Estimates, from a fitted model

The ML-estimated band gap of Li0.1Co0.9O is 2.2 electron volts (room temperature).

The room-temperature ML-estimated energy gap in Cs5SiSb3 is 1.67 eV.

Short answer: ML-estimated melting temperature of Na3PrH6 is 868 kelvin.

-- ML-estimated surface electron affinity of LaO2 is 1.44 electronvolts